Machine-learning estimates, not calculations

| Crystal | Space group | System | Functional | Remark | Result |
|---|---|---|---|---|---|
| polar orthorhombic HfO2 | - | single Re atom replacing Hf immediately neighbouring Sn occupying one Hf site | ML-estimated HSE06 | - | E_B (neutral) 0.06 eV |
| bixbyite In2O3 | Ia-3 | 1NN complex of Mn occupying one In site with a single Ba atom replacing In | surrogate HSE06 | shallow levels aren't counted | thermodynamic +2/+1 level above the valence band 0.11 eV |
| monoclinic ZrO2 | - | C on Zr's site next to W on Zr's site | ML-HSE06 | shallow levels aren't counted | thermodynamic -1/-2 level above the valence band 4.11 eV |
| 4H-SiC | - | nearest-neighbor pair of F substituting for Si and Cl in place of one C atom | ML-estimated HSE06 | - | binding energy (positive if they attract) (Fermi level at the valence band's top) -0.17 eV |
| diamond cubic Si | Fd-3m | Na_i defect in the first coordination shell of an interstitial Na atom | estimated HSE06 | - | energy released by the reaction Na_i(+1) + Na_i(+1) → Na_i–Na_i(+2) -0.36 eV |
| diamond | - | H replacing a C atom next to a V_C vacancy | surrogate HSE06 | - | binding energy associated with H_C(-1) + v_C(+2) + h⁺ → H_C–v_C(+2) 4.45 eV |
| Al2O3 | R-3c | 0 state of Cu on interstitial sites, corundum | ML-estimated r2SCAN | - | activation energy for migration 1.44 eV |
| quartz-type GeO2 | - | P on Ge's site next to interstitial Cu | ML-HSE06 | - | E_B (neutral) 2.89 eV |
| low quartz (SiO2) | - | complex of sulfur substituting for oxygen and a F_i interstitial | estimated HSE06 | shallow levels aren't counted | E(+1/0) − E_VBM 2.8 eV |
| β-Si3N4 | - | Al occupying one Si site immediately neighbouring a single Zr atom replacing Si | ML-HSE06 | shallow levels aren't counted | location of ε(0/-1) above the valence band edge 0.69 eV |
| GaP | F-43m | B migration by the interstitial mechanism, zinc-blende, charge 0 | estimated r2SCAN | - | kinetic barrier to long-range diffusion 0.86 eV |
| rock-salt MgO | - | nearest-neighbor pair of a Ca_Mg substitution and a B atom occupying a Mg site | estimated HSE06 | shallow levels aren't counted | transition level for +1/0 relative to the VBM 5.78 eV |
| wurtzite AlN | P63mc | nearest-neighbor pair of O in place of one N atom and In in place of one Al atom | ML-estimated HSE06 | - | complex binding energy, In_Al(0) + O_N(-1) → In_Al–O_N(-1) 1.22 eV |
| SnO2 | P42/mnm | Pt migration by the interstitial mechanism, rutile, charge +4 | ML-HSE06 | - | hopping barrier for long-range diffusion 1.83 eV |
| 2H-MoS2 | P63/mmc | substitutional lanthanum on the molybdenum sublattice paired with substitutional niobium on the molybdenum sublattice | ML-HSE06 | shallow levels aren't counted | thermodynamic charge transition level (-1/-2) from the valence band 0.78 eV |
| zinc-blende GaAs | - | missing As atom beside Mo in place of one Ga atom | estimated HSE06 | shallow levels aren't counted | -1/-2 ionization level above the VBM 1.22 eV |
| bixbyite Sc2O3 | - | Cd occupying one Sc site adjacent to Na at a site normally held by Sc | ML-estimated HSE06 | shallow levels aren't counted | ε(0/-1) measured down from the conduction band edge 4.65 eV |
| rutile TiO2 | P42/mnm | first-neighbour pair formed by Zn substituting for Ti and Ge on the Ti sublattice | ML-estimated HSE06 | - | binding energy of the 0 complex 0.13 eV |
| germanium | - | Pd_i [+1] | ML-HSE06 | - | activation energy for migration 0.15 eV |
| β-Ga2O3 | C2/m | Mo on Ga's site next to Zr on Ga's site | ML-estimated HSE06 | - | energy released by the reaction Mo_Ga(+2) + Zr_Ga(+1) → Mo_Ga–Zr_Ga(+3) -0.67 eV |
| SiGe | F-43m | migration of interstitial Sn, ordered zinc-blende, charge -1 | ML-predicted HSE06 | - | rate-limiting migration barrier 1.07 eV |
| cubic BN | - | Mg on B's site next to a vacancy of B | estimated HSE06 | shallow levels aren't counted | -1/-2 ionization level above the VBM 2.88 eV |